Formula	Space group	Theory	Transverse sound velocity [km s⁻¹]
YIn5Si7Ir3Pt3	Pmm2	ML-DFT-r2SCAN	2.54
Mn3Al4Ga8Fe2Mo	P4/nmm	ML-DFT-r2SCAN	3.22
lithium magnesium hafnium boride (LiMgHfB6)	P-6m2	ML-DFT-r2SCAN	5.04
chromium titanium sulfide (CrTi6S12)	I41md	ML-r2SCAN+rVV10	3.50